Approximate values: calculated results with some random noise added.

Our approximate r²SCAN+rVV10 with HSE06 band edges estimate of the conduction band step from the bottom layer to the top layer for a vertical WTeSe/WSi$_{2}$N$_{4}$ heterostructure of monolayers is about -1.34 eV.
The predicted conduction band step from the bottom layer to the top layer for a vertical BN/Mo$_{0.5}$W$_{0.5}$S$_{2}$ heterostructure of monolayers, using approximate r²SCAN+rVV10 with HSE06 band edges, is 2.8 eV.
Our approximate r²SCAN+rVV10 with HSE06 band edges estimate of the conduction band step from the bottom layer to the top layer for a vertical Bi$_{2}$Te$_{3}$/BiTeCl heterostructure of monolayers is about 0.4 eV.
With exchange and correlation described by approximate r²SCAN+rVV10 with HSE06 band edges, the conduction band step from the bottom layer to the top layer for PtSe2 on WTe2 is about -0.5 eV.
Within the approximate r²SCAN+rVV10 with HSE06 band edges approximation, the conduction band step from the bottom layer to the top layer for a vertical Mo$_{0.5}$W$_{0.5}$S$_{2}$/HfSeS heterostructure of monolayers takes the value about 0.70 eV.
Estimated conduction band step from the bottom layer to the top layer for a vertical Sb$_{2}$Te$_{2}$Se/PtSe$_{2}$ heterostructure of monolayers (approximate r²SCAN+rVV10 with HSE06 band edges): -0.43 eV.
Approximate r²SCAN+rVV10 with HSE06 band edges | a vertical MgI$_{2}$/TiNBr heterostructure of monolayers | conduction band step from the bottom layer to the top layer | about 2.82 eV
For the conduction band step from the bottom layer to the top layer of a vertical PtTeS/Bi$_{2}$Te$_{2}$Se heterostructure of monolayers, approximate r²SCAN+rVV10 with HSE06 band edges yields 0.2 eV.
Modelling a vertical PtSe$_{2}$/In2Se3-tet heterostructure of monolayers with approximate r²SCAN+rVV10 with HSE06 band edges, one finds that the conduction band step from the bottom layer to the top layer is -0.1 eV.
Checked the approximate r²SCAN+rVV10 with HSE06 band edges conduction band step from the bottom layer to the top layer for a vertical MoSTe/Mo$_{0.75}$W$_{0.25}$S$_{2}$ heterostructure of monolayers and got 1.0 eV.
According to approximate r²SCAN+rVV10 with HSE06 band edges, the conduction band step from the bottom layer to the top layer for PtSTe on TiNBr (remark: unreliable, as it has next to no gap) equals about 0.6 eV.
In the case of a vertical WSTe/Mo$_{0.5}$W$_{0.5}$Se$_{2}$ heterostructure of monolayers, the conduction band step from the bottom layer to the top layer from approximate r²SCAN+rVV10 with HSE06 band edges is about 0.75 eV.
The conduction band step from the bottom layer to the top layer that approximate r²SCAN+rVV10 with HSE06 band edges assigns to a vertical GeH/HfS$_{2}$ heterostructure of monolayers (remark: unreliable, as it has next to no gap) is 1.5 eV.
Note that the approximate r²SCAN+rVV10 with HSE06 band edges conduction band step from the bottom layer to the top layer for a vertical Bi$_{2}$Te$_{2}$Se/GaS heterostructure of monolayers is -1.4 eV.
Turning to a vertical HfS$_{2}$/GaS heterostructure of monolayers, the approximate r²SCAN+rVV10 with HSE06 band edges conduction band step from the bottom layer to the top layer amounts to -1.41 eV.
For a vertical HfS$_{2}$/PbFI heterostructure of monolayers, we find the approximate r²SCAN+rVV10 with HSE06 band edges conduction band step from the bottom layer to the top layer to be -0.50 eV.
